# A fitted model's guesses for possibly hypothetical materials

[ML-DFT (r2SCAN)] manganese platinum fluoride MnPtF6 (R-3, rhombohedral), 300 K: phonon thermal diffusivity = 2.44 mm²/s